Machine-learning estimates, not calculations

When a Mo₂N (100)/BaNbO₃ (100) junction is calculated with ML-predicted r²SCAN+rVV10, the W_sep is 3.4 J m-2.
We ran ML-predicted r²SCAN+rVV10 on Pm-3m ThTe(110) on Ibam Ti6Ge5(010) and found that its W_sep is 2.17 J m-2.
We ran ML-predicted r²SCAN+rVV10 on a BaMoO₃ (111)/SiGe (110) junction (remark: this method failed a lab check: work of separation) and found that its W_sep is 2.76 J m-2.
When a PbSe (100)/RbNdSe₂ (0001) junction is calculated with ML-predicted r²SCAN+rVV10, the W_sep is 0.24 J m-2.
We ran ML-predicted r²SCAN+rVV10 on an AgAlTe₂ (101)/SnO₂ (110) junction and found that its W_sep is 1.32 J m-2.
We ran ML-predicted r²SCAN+rVV10 on Pm-3m LaSn3(100) on Pm-3m ScAl3(100) and found that its W_sep is 1.83 J m-2.
We ran ML-predicted r²SCAN+rVV10 on P63/mmc PtSn(10-11) on Im-3m Mo(111) and found that its W_sep is 4 J m-2.
When a Cr₅B₃ (101)/PdCu₃ (110) junction is calculated with ML-predicted r²SCAN+rVV10, the W_sep is 4.01 J m-2.